# Values estimated by a neural network for real and hypothetical materials

Q: What does ML-HSE06+SOC give for InAs/In0.375Al0.625As0.5625Sb0.4375 on GaSb(110) (remark: this method failed a lab check)?
A: The conduction-band offset (second layer minus the first layer) is 0.92 eV.